ML estimates for real and hypothetical materials

When a La₂O₃(0001) (P3̄m1)/MgF₂(100) (P4₂/mnm) junction is calculated with ML-r2SCAN+rVV10 with HSE06 band edges, the valence band step from the substrate to the film is 3.94 eV. We ran ML-hybrid DFT (HSE06) on the (10-1) surface of Rb2AgSbS4 (P-1) (from the bulk band edges) and found that its E_vac − E_VBM is 5.00 eV. We ran ML-G0W0 with spin-orbit coupling on MgGa₂O₄ (magnesium gallium oxide) (Pnma, #62) and found that its estimated energy gap is 5.73 eV. When InGeSbO₆ (P312, #149) is calculated with ML-DFT (r2SCAN), the me* is 0.240 m_e. We ran ML-DFT (PBEsol) on the zinc copper palladium selenide Zn₃Cu₂Pd₂₅Se₅ (Amm2, #38) and found that its ρ(300 K) is 61 μΩ·cm. We ran ML-HSE06 on a learned potential's paths on vacancy-mediated Ca self-diffusion in calcium niobium oxide Ca₅Nb₄O₁₅ (P3̄c1, #165) (ion charge: 2, path: the easiest) and found that its barrier height for migration is 0.76 eV. When RbTmHgS3 (Cmcm) is calculated with ML-r2SCAN+rVV10 (remark: 4f levels left out), the estimated energy gap is 2.27 eV. When the strontium magnesium zinc sulfide SrMg₂₄Zn₇S₃₂ (P4̄3m, #215) is calculated with ML-r2SCAN and r2SCAN+rVV10, the electronic contribution to the dielectric constant is 4.06.